Values estimated by a neural network

Within ML-DFT-r2SCAN, a stack with a mixed oxide of strontium (50%) and tungsten (50%) between amorphous SiO2 and amorphous HfO2 (remark: a learned potential made the glass; this method failed a lab check; the HfO2 is largely crystalline) is found to have a threshold shift of -0.662 V.

amorphous SiO2/HfO2 with an oxide layer of 75% Ba and 25% Te was studied in ML-DFT-r2SCAN (remark: a learned potential made the glass; this method failed a lab check; the HfO2 is largely crystalline), where its threshold shift equals -1.191 V.

a stack with a mixed oxide of silver (75%) and zirconium (25%) between amorphous SiO2 and amorphous HfO2 was studied in ML-DFT-r2SCAN (remark: a learned potential made the glass; this method failed a lab check; the HfO2 is largely crystalline), where its threshold shift equals -0.843 V.

amorphous SiO2/HfO2 with an oxide layer of 75% Ti and 25% Sr was studied in ML-DFT-r2SCAN (remark: a learned potential made the glass; this method failed a lab check; the HfO2 is largely crystalline), where its threshold shift equals -0.395 V.

a stack with a mixed oxide of tin (75%) and germanium (25%) between amorphous SiO2 and amorphous HfO2 was studied in ML-DFT-r2SCAN (remark: a learned potential made the glass; this method failed a lab check; the HfO2 is largely crystalline), where its threshold shift equals -0.036 V.

amorphous SiO2/HfO2 with an oxide layer of 50% P and 50% Zr was studied in ML-DFT-r2SCAN (remark: a learned potential made the glass; this method failed a lab check; the HfO2 is largely crystalline), where its threshold shift equals -0.293 V.

Within ML-DFT-r2SCAN, amorphous SiO2/HfO2 with an oxide layer of Mo, at 3.6×10¹⁴ cations/cm² (remark: a learned potential made the glass; this method failed a lab check; the HfO2 is largely crystalline) is found to have a threshold shift of -0.245 V.

Within ML-DFT-r2SCAN, amorphous SiO2/HfO2 with a mixed-oxide dipole layer (50% Dy, 50% V, 10.9×10¹⁴ cations/cm²) (remark: a learned potential made the glass; this method failed a lab check; the HfO2 is largely crystalline) is found to have a threshold shift of -0.222 V.

amorphous SiO2/HfO2 with a mixed-oxide dipole layer (50% Nb, 50% Cs, 3.6×10¹⁴ cations/cm²) was studied in ML-DFT-r2SCAN (remark: a learned potential made the glass; this method failed a lab check; the HfO2 is largely crystalline), where its threshold shift equals -1.217 V.

Within ML-DFT-r2SCAN, amorphous SiO2/HfO2 with an oxide layer of 75% Ta and 25% Sc (remark: a learned potential made the glass; this method failed a lab check; the HfO2 is largely crystalline) is found to have a threshold shift of -0.119 V.

a stack with a mixed oxide of scandium (75%) and tin (25%) between amorphous SiO2 and amorphous HfO2 was studied in ML-DFT-r2SCAN (remark: a learned potential made the glass; this method failed a lab check; the HfO2 is largely crystalline), where its threshold shift equals -0.148 V.

amorphous SiO2/HfO2 with an oxide layer of 50% Ca and 50% Te was studied in ML-DFT-r2SCAN (remark: a learned potential made the glass; this method failed a lab check; the HfO2 is largely crystalline), where its threshold shift equals -0.746 V.

a stack with a mixed oxide of radium (75%) and uranium (25%) between amorphous SiO2 and amorphous HfO2 was studied in ML-DFT-r2SCAN (remark: a learned potential made the glass; this method failed a lab check; the HfO2 is largely crystalline), where its threshold shift equals -0.772 V.

amorphous SiO2/HfO2 with an oxide layer of 50% Li and 50% P was studied in ML-DFT-r2SCAN (remark: a learned potential made the glass; this method failed a lab check; the HfO2 is largely crystalline), where its threshold shift equals -0.735 V.

a stack with a mixed oxide of europium (50%) and calcium (50%) between amorphous SiO2 and amorphous HfO2 was studied in ML-DFT-r2SCAN (remark: a learned potential made the glass; this method failed a lab check; the HfO2 is largely crystalline), where its threshold shift equals -0.675 V.

amorphous SiO2/HfO2 with an oxide layer of 75% Sn and 25% Ga was studied in ML-DFT-r2SCAN (remark: a learned potential made the glass; this method failed a lab check; the HfO2 is largely crystalline), where its threshold shift equals 0.019 V.